{"compound": "junction between β-AlxIn1−xGaO3 (x = 0.75) and β-AlGaO3, pseudomorphic on β-AlIn0.25Ga0.75O3(010)", "method": "an ML model of a dielectric-dependent hybrid with spin–orbit coupling", "remark": "this method failed a lab check", "hole barrier from the first layer into the second [eV]": 0.03}
{"compound": "SrSn0.25Ti0.75O3/PbSn0.25Ti0.75O3 on K0.5Ag0.5NbO3(001)", "method": "an ML model of a dielectric-dependent hybrid with spin–orbit coupling", "remark": "this method failed a lab check", "hole barrier from the first layer into the second [eV]": -0.98}
{"compound": "β-Al0.75Ga1.25O3/β-Al0.5In0.25Ga1.25O3 on β-AlLu0.25Ga0.75O3(010)", "method": "an ML model of a dielectric-dependent hybrid with spin–orbit coupling", "remark": "this method failed a lab check", "hole barrier from the first layer into the second [eV]": -0.11}
{"compound": "PbSn0.75Ti0.25O3/NaTa0.5Sb0.5O3 on Sr0.5Pb0.5Hf0.75Ge0.25O3(001)", "method": "an ML model of a dielectric-dependent hybrid with spin–orbit coupling", "remark": "this method failed a lab check", "hole barrier from the first layer into the second [eV]": 1.03}
{"compound": "junction between BaTixGe1−xO3 (x = 0.5) and BaxCa1−xHfO3 (x = 0.5), pseudomorphic on Ba0.5Pb0.5HfO3(001)", "method": "an ML model of a dielectric-dependent hybrid with spin–orbit coupling", "remark": "this method failed a lab check", "hole barrier from the first layer into the second [eV]": 0.71}
{"compound": "junction between LaGaO3 and SrHfO3, pseudomorphic on YGa0.25Lu0.75O3(001)", "method": "an ML model of a dielectric-dependent hybrid with spin–orbit coupling", "remark": "this method failed a lab check", "hole barrier from the first layer into the second [eV]": 0.46}
{"compound": "junction between β-Al1.5In0.25Ga0.25O3 and β-Al1.25In0.5Ga0.25O3, pseudomorphic on β-Al0.75Ga1.25O3(001)", "method": "an ML model of a dielectric-dependent hybrid with spin–orbit coupling", "remark": "this method failed a lab check", "hole barrier from the first layer into the second [eV]": -0.25}
{"compound": "junction between BaTiO3 and BaxPb1−xSnO3 (x = 0.5), pseudomorphic on SrTiO3(001)", "method": "an ML model of a dielectric-dependent hybrid with spin–orbit coupling", "remark": "this method failed a lab check", "hole barrier from the first layer into the second [eV]": 0.17}
{"compound": "junction between BaZrO3 and Ba0.5Ca0.5Zr0.25Hf0.75O3, pseudomorphic on Sr0.5Pb0.5Zr0.75Sn0.25O3(001)", "method": "an ML model of a dielectric-dependent hybrid with spin–orbit coupling", "remark": "this method failed a lab check", "hole barrier from the first layer into the second [eV]": 0.10}
{"compound": "junction between β-(InxGa1−x)2O3 (x = 0.125) and β-(AlxGa1−x)2O3 (x = 0.625), pseudomorphic on β-Al0.5In0.5GaO3(010)", "method": "an ML model of a dielectric-dependent hybrid with spin–orbit coupling", "remark": "this method failed a lab check", "hole barrier from the first layer into the second [eV]": 0.03}
{"compound": "β-Al0.75In0.5Ga0.75O3/β-AlIn0.5Ga0.5O3 on β-Al0.5Ga1.5O3(010)", "method": "an ML model of a dielectric-dependent hybrid with spin–orbit coupling", "remark": "this method failed a lab check", "hole barrier from the first layer into the second [eV]": 0.09}
{"compound": "junction between BaxCa1−xTiO3 (x = 0.5) and PbTiO3, pseudomorphic on Ba0.5Ca0.5TiO3(001)", "method": "an ML model of a dielectric-dependent hybrid with spin–orbit coupling", "remark": "this method failed a lab check", "hole barrier from the first layer into the second [eV]": -1.08}
{"compound": "junction between SrSnxTi1−xO3 (x = 0.25) and BiGaxSc1−xO3 (x = 0.25), pseudomorphic on GdScO3(001)", "method": "an ML model of a dielectric-dependent hybrid with spin–orbit coupling", "remark": "this method failed a lab check", "hole barrier from the first layer into the second [eV]": -0.93}
{"compound": "β-Al0.5In0.25Ga1.25O3/β-Al1.25Ga0.75O3 on β-Al0.5In0.25Ga1.25O3(−201)", "method": "an ML model of a dielectric-dependent hybrid with spin–orbit coupling", "remark": "this method failed a lab check", "hole barrier from the first layer into the second [eV]": 0.41}
{"compound": "junction between β-(AlxGa1−x)2O3 (x = 0.125) and β-Ga2O3, pseudomorphic on β-AlGaO3(010)", "method": "an ML model of a dielectric-dependent hybrid with spin–orbit coupling", "remark": "this method failed a lab check", "hole barrier from the first layer into the second [eV]": 0.04}
{"compound": "junction between LaScO3 and KTaO3, pseudomorphic on Sr0.5Ca0.5Zr0.75Ti0.25O3(001)", "method": "an ML model of a dielectric-dependent hybrid with spin–orbit coupling", "remark": "this method failed a lab check", "hole barrier from the first layer into the second [eV]": 0.04}
{"compound": "junction between Ba0.5Ca0.5Hf0.25Ti0.75O3 and KxNa1−xTaO3 (x = 0.5), pseudomorphic on La0.5Bi0.5Ga0.75Sc0.25O3(001)", "method": "an ML model of a dielectric-dependent hybrid with spin–orbit coupling", "remark": "this method failed a lab check", "hole barrier from the first layer into the second [eV]": 0.22}
{"compound": "junction between SrxPb1−xHfO3 (x = 0.5) and KTaO3, pseudomorphic on PrScO3(001)", "method": "an ML model of a dielectric-dependent hybrid with spin–orbit coupling", "remark": "this method failed a lab check", "hole barrier from the first layer into the second [eV]": 0.91}
{"compound": "junction between β-Al1.25In0.5Ga0.25O3 and β-(AlxIn1−x)2O3 (x = 0.75), pseudomorphic on β-Al0.5Ga1.5O3(010)", "method": "an ML model of a dielectric-dependent hybrid with spin–orbit coupling", "remark": "this method failed a lab check", "hole barrier from the first layer into the second [eV]": 0.11}
{"compound": "junction between β-AlxIn1−xGaO3 (x = 0.5) and β-Al0.25In0.5Ga1.25O3, pseudomorphic on β-AlGaO3(−201)", "method": "an ML model of a dielectric-dependent hybrid with spin–orbit coupling", "remark": "this method failed a lab check", "hole barrier from the first layer into the second [eV]": 0.04}
{"compound": "junction between SrZrO3 and KTaO3, pseudomorphic on SrTiO3(001)", "method": "an ML model of a dielectric-dependent hybrid with spin–orbit coupling", "remark": "this method failed a lab check", "hole barrier from the first layer into the second [eV]": -0.10}
{"compound": "CaHfO3/Ca0.5Pb0.5SnO3 on SrTiO3(001)", "method": "an ML model of a dielectric-dependent hybrid with spin–orbit coupling", "remark": "this method failed a lab check", "hole barrier from the first layer into the second [eV]": -1.16}
{"compound": "junction between CaZrxTi1−xO3 (x = 0.75) and KTaO3, pseudomorphic on SrTiO3(001)", "method": "an ML model of a dielectric-dependent hybrid with spin–orbit coupling", "remark": "this method failed a lab check", "hole barrier from the first layer into the second [eV]": -0.02}
{"compound": "YSc0.25In0.75O3/KTa0.25Nb0.75O3 on PrScO3(001)", "method": "an ML model of a dielectric-dependent hybrid with spin–orbit coupling", "remark": "this method failed a lab check", "hole barrier from the first layer into the second [eV]": -0.15}